Machine-learning estimates, not calculations

formula; method; remark; work of separation [J/m²]
BaAg2(112) grown on TlCl(110); surrogate r2SCAN+rVV10; this method failed a lab check: work of separation; 0.9
P42/mnm MoO2(100) on Pna21 LiB3O5(100); surrogate r2SCAN+rVV10; this method failed a lab check: work of separation; 1.2
ThO2(111) grown on PbClF(001); surrogate r2SCAN+rVV10; -; 0.4
Mo(100) grown on TiAl3(001); surrogate r2SCAN+rVV10; -; 4.2
LiO(0001) grown on TiS2(0001); surrogate r2SCAN+rVV10; -; 0.8
Ta5Si3(110) grown on Mo2C(010); surrogate r2SCAN+rVV10; -; 5.8
La10Si8O3(10-10) grown on PtSi(011); surrogate r2SCAN+rVV10; -; 2.4
Ag(111) grown on TeO2(101); surrogate r2SCAN+rVV10; this method failed a lab check: work of separation; 0.7